# Properties predicted by machine learning (not calculations)

a-Zr0.61Hf0.14Ti0.13Sc0.12O1.94 by ML-r2SCAN+rVV10 (remark: a learned potential made the glass) -> ρ 5.76 g cm⁻³
(010) NbV3O6 surface (Pc, monoclinic) by ML-r2SCAN meta-GGA -> E_surf 1.57 J/m^2
(10-2) Pd2CaSe4 surface (P2_1/m, monoclinic) by ML-r2SCAN meta-GGA -> E_vac − E_VBM 5.13 eV
(122) HfScP2 surface (Pmmm, orthorhombic) by ML-r2SCAN+rVV10 -> E_surf 1.20 J/m^2
(03-1) C12H14N4O8P2 surface (P-1, triclinic), from the bulk band edges by ML-HSE06 hybrid DFT -> E_vac − E_VBM 6.98 eV
(111) Ni12Fe3Cr surface (Im-3m, cubic) by ML-r2SCAN meta-GGA -> vacuum work function 4.97 eV
a-La0.51Hf0.49O1.745 by ML-r2SCAN+rVV10 (remark: a learned potential made the glass) -> Young modulus 103 GPa
I4/mmm MoSi2(001) contact on P4_2/mnm MgSb2O6(101) by ML-r2SCAN+rVV10 with HSE06 band edges (remark: this method failed a lab check) -> electron injection barrier -0.04 eV
(10-14) strontium arsenate surface (R-3m, rhombohedral), from the bulk band edges by ML-HSE06 hybrid DFT -> E_vac − E_VBM 7.95 eV
(111) GaCs3B2O6 surface (Pm, monoclinic) by ML-r2SCAN meta-GGA -> E_vac − E_VBM 3.60 eV
Y2O2Te (C2/c), (11-1) surface, from the bulk band edges by ML-r2SCAN meta-GGA -> E_vac − E_VBM 4.38 eV
GaN with an a-Ta0.9B0.1O2.4 overlayer by ML-r2SCAN with hybrid band edges (remark: a learned potential made the glass; this method failed a lab check) -> electron tunneling barrier 1.28 eV
GdLa2O4 (C2/c) by ML-r2SCAN+U -> effective mass (holes) 2.84 m_e
amorphous B52Si21Ca19Al8 oxide by ML-r2SCAN+rVV10 (remark: a learned potential made the glass) -> energy of formation ΔEf -2.86 eV per atom
AuGeP (R3m, rhombohedral) by ML-r2SCAN meta-GGA -> bulk modulus 78 GPa
Be(0001) on TiSi2(001) (C49 structure) by ML-r2SCAN+rVV10 (remark: this method failed a lab check) -> work of separation W_sep 2.64 J/m^2